Estimates, from a fitted model

For each compound: ML-estimated band-gap energy [eV]; ML-estimated Debye temperature [kelvins]; ML-estimated melting point [K]; ML-estimated relative permittivity
Y0.8Bi1.2WO6, 3.14 331 1500 37
SbSe<sub>3</sub>Sr, 1.27 193 1000 27
titanium potassium sulfide (TiKS<sub>2</sub>), 1.09 351 1600 13
SrCdGeS2.44O1.56, 3.36 278 1300 10
BrCu<sub>6</sub>O<sub>5</sub>P, 2.49 271 1200 9
PbS<sub>0.04</sub>Se<sub>0.96</sub>, 0.23 165 1300 260
niobium chromium bismuth oxide (NbCr<sub>0.25</sub>Bi<sub>0.75</sub>O<sub>4</sub>), 2.46 365 1500 46
cesium mercury bismuth sulfide (CsHgBiS<sub>3</sub>), 1.93 137 910 21
Cd0.1Hg0.9S, 1.29 155 990 20
I<sub>3</sub>O<sub>9</sub>Sb, 3.35 232 770 13
As<sub>0.95</sub>P<sub>0.05</sub>, 0.70 245 790 20
Sm0.8Er0.2Ni0.96Sb (F-43m), 0.16 306 1700 21
potassium manganese fluoride (K<sub>3</sub>MnF<sub>7</sub>), 3.02 291 890 6.2
Al<sub>2</sub>Cl<sub>9</sub>In<sub>3</sub>Sb<sub>6</sub>Se<sub>12</sub>, 1.83 168 730 26
SrAlSi4N5O3, 5.35 672 2000 9
In<sub>0.46</sub>Bi<sub>0.54</sub>SeI, 1.54 134 830 27
Cs<sub>2</sub>RbInBr<sub>0.06</sub>Cl<sub>5.94</sub>, 4.76 153 950 6.8
RbGaS3, 2.81 204 870 7.8
O<sub>6</sub>ScSr<sub>2</sub>V, 2.40 519 2200 39
magnesium copper oxide (Mg<sub>0.96</sub>Cu<sub>0.04</sub>O), 4.24 882 2600 10
CsTbZnSe<sub>2.97</sub>Te<sub>0.03</sub>, 2.40 179 1500 11
barium indium silver selenide (Ba<sub>2</sub>InAgSe<sub>4</sub>), 1.85 194 1300 13
Cd<sub>6</sub>PbTe<sub>10</sub>, 0.81 148 930 18
indium magnesium carbide (In<sub>3.92</sub>Mg<sub>0.08</sub>C<sub>3</sub>), 1.03 307 1100 21
BaZrS0.99Se2.01, 1.40 239 1700 58
BCl<sub>9</sub>N<sub>3</sub>Ta<sub>3</sub>, 2.98 172 650 7.4
FeO<sub>7</sub>PY<sub>2</sub>, 2.54 503 1800 13
Lu0.28Er0.72VO4, 3.66 414 2000 11
CdFO<sub>3</sub>RbSi, 5.06 341 1400 9
YbH3 (P-3c1), 1.87 348 1000 14
LiO<sub>2</sub>P, 6.34 422 810 5.8
samarium lutetium oxide (SmLuO<sub>3</sub>), 5.45 396 2500 23